Surrogate-model predictions for materials that may not exist (not first-principles results).

compound, space group, system, functional, remark, result
triclinic C10H10O6, "P-1, triclinic", -, ML-r2SCAN+rVV10, -, effective mass of holes 6 m_e
iridium (111) on top of dinickel silicide (210) (Co2Si structure), -, -, ML-r2SCAN+rVV10, this method failed a lab check, separation work 4.5 J/m^2
monoclinic Dy2Zr2O7, "C2/m, monoclinic", substitutional N on the O site (N(O)), ML-r2SCAN with HSE06 band edges, further charges may be stable; 4f levels left out, (0/-1) acceptor level above the valence band 2.2 eV
In0.125Ga0.875As0.1875Sb0.8125/InAs0.1875P0.5Sb0.3125 heterojunction grown on In0.1875Ga0.8125Sb(001), -, -, ML-HSE06 + spin-orbit coupling, this method failed a lab check, electron barrier from In0.125Ga0.875As0.1875Sb0.8125 into InAs0.1875P0.5Sb0.3125 -0.2 eV